Surrogate-model predictions

ML-r²SCAN+rVV10 predicts that the Sr3As4(110)/Li2S(110) interface has a work of interfacial separation of 0.6 J m-2.
ML-r²SCAN+rVV10 gives the TmAu(110)/AlInN2(010) [wurtzite (10-10)] interface (remark: this method failed a lab check: work of separation) a work of interfacial separation of 2.7 J m-2.
ML-r²SCAN+rVV10 gives the V3S(110)/NdTe(100) interface a work of interfacial separation of 1.7 J m-2.
ML-r²SCAN+rVV10 predicts that the Ir3Ge7(100)/CoO(100) interface (remark: this method failed a lab check: work of separation) has a work of interfacial separation of 1 J m-2.